ML-r2SCAN+rVV10 gives the In(101)/K(110) interface, lattice match 3 a contact potential of 1.53 eV.